Estimated by a model fitted to DFT

With estimated r²SCAN+rVV10, we obtain for cubic GaN(110) covered by rhombohedral SmSI(0001) a work of separation of 0.26 J/m². Calculations on tetragonal NbPd3(001) covered by trigonal Ta2C(01-11) with estimated r²SCAN+rVV10 yield a work of separation of 4.6 J/m². With estimated r²SCAN+rVV10, we obtain for rhombohedral RbYS2(10-14) covered by orthorhombic FeAl3Si2(110) (remark: this method failed a lab check: work of separation) a work of separation of 0.83 J/m². With estimated r²SCAN+rVV10, we obtain for cubic PbTe(110) covered by tetragonal CuMnAs(100) (remark: this method failed a lab check: work of separation) a work of separation of 1.02 J/m². With estimated r²SCAN+rVV10, we obtain for Cmcm CaAg(001) on Cmcm Sr2Ta2O7(010) (remark: this method failed a lab check: work of separation) a work of separation of 1.1 J/m². Calculations on fcc Au(100) covered by fcc Pd(100) with estimated r²SCAN+rVV10 yield a work of separation of 3.23 J/m². Calculations on HfO2(010) (Pbca) covered by cubic LaZn(100) with estimated r²SCAN+rVV10 (remark: this method failed a lab check: work of separation) yield a work of separation of 2.61 J/m². With estimated r²SCAN+rVV10, we obtain for Pbcn Rh2S3(100) on I4/m Ba2CaWO6(001) a work of separation of 1.2 J/m². With estimated r²SCAN+rVV10, we obtain for perovskite YScO3(110) covered by trigonal Ge2As2Te5(0001) a work of separation of 0.39 J/m². Calculations on the interface between Mg(0001) and SrMoO4(001) with estimated r²SCAN+rVV10 (remark: this method failed a lab check: a work of adhesion's change between two substrates) yield a work of separation of 0.54 J/m². With estimated r²SCAN+rVV10, we obtain for Fm-3m PtIn2(111) on Fm-3m HfN(100) a work of separation of 1.54 J/m². Calculations on I41/amd YSi2(001) on I-42d ZnSnP2(100) with estimated r²SCAN+rVV10 (remark: this method failed a lab check: work of separation) yield a work of separation of 1.35 J/m². Calculations on cubic CuCl(110) covered by cubic MgS(100) with estimated r²SCAN+rVV10 yield a work of separation of 0.52 J/m². With estimated r²SCAN+rVV10, we obtain for body-centered tetragonal In(101) covered by TiSi2(010) (Fddd) a work of separation of 1.7 J/m². Calculations on hexagonal Re(10-11) covered by cubic CoSi(100) with estimated r²SCAN+rVV10 yield a work of separation of 4.81 J/m². Calculations on the interface between La(111) and Mo-terminated MoB2(0001) with estimated r²SCAN+rVV10 (remark: this method has passed no lab check, and failed one on pairs that react) yield a work of separation of 2.99 J/m².